Estimated by a model fitted to DFT

| compound | case | theory | remark | transition level below conduction band (+1/-1) [eV] |
|---|---|---|---|---|
| diamond-cubic Ge | nearest-neighbor pair of a Li interstitial and S in place of one Ge atom | estimated HSE06 | shallow levels aren't counted | 0.02 |